Estimated by a model fitted to DFT

We ran ML-r2SCAN+rVV10 on hexagonal Pd2Si (11-21) on a 1T'-MoTe2 (001) substrate and found that its work of separation is 0.88 J/m².
When β-Mo2N (101) on an orthorhombic PtGe2 (110) substrate is calculated with ML-r2SCAN+rVV10, the work of separation is 3.85 J/m².
When orthorhombic Y3Ge4 (001) on a B2 TiRe (111) substrate is calculated with ML-r2SCAN+rVV10, the work of separation is 3.76 J/m².
When the Sr (001)–MoN (0001) interface is calculated with ML-r2SCAN+rVV10 (remark: this method has passed no lab check, and failed one on pairs that react), the work of separation is 2.48 J/m².